{"compound": "Zr2V3Pt", "space_group": "P63/mmc", "system": "(10-10) surface", "method": "ML-r2SCAN", "surface energy σ [J/m²]": 2.22}
{"compound": "N5 Nb1 Ta2", "space_group": "Cmcm, orthorhombic", "system": "(100) slab", "method": "ML-r2SCAN", "surface energy σ [J/m²]": 1.26}
{"compound": "Ga1 O1 V3", "space_group": "I-42m, tetragonal", "system": "(101) slab", "method": "ML-r2SCAN", "surface energy σ [J/m²]": 1.81}
{"compound": "Ca2 P3 Pa1", "space_group": "C2/m, monoclinic", "system": "(131) slab", "method": "ML-r2SCAN", "surface energy σ [J/m²]": 0.70}
{"compound": "Al4 Ba1 Se7", "space_group": "Pc, monoclinic", "system": "(10-1) slab", "method": "ML-r2SCAN", "surface energy σ [J/m²]": 0.47}
{"compound": "Mg2 Mn1 N4 Sr1", "space_group": "Pmn2_1, orthorhombic", "system": "(110) slab", "method": "ML-r2SCAN", "surface energy σ [J/m²]": 0.95}
{"compound": "K2 O12 P4 Yb1", "space_group": "I-4, tetragonal", "system": "(101) slab", "method": "ML-r2SCAN+U", "surface energy σ [J/m²]": 0.39}
{"compound": "Ba6 O8 Zr1", "space_group": "Fm-3m, cubic", "system": "(511) slab", "method": "ML-r2SCAN", "surface energy σ [J/m²]": 0.62}